Calculated results with some random noise added

crystal; case; functional; remark; -3/-6 charge-state transition energy above the VBM [eV]
polar orthorhombic HfO2; complex of nitrogen on the oxygen site and silicon at a hafnium site; approximate HSE06; "some electrons of N_O–Si_Hf(-3) may be the host's own; N_O–Si_Hf(-6) may not be converged; some electrons of N_O–Si_Hf(-6) may be the host's own"; 5.42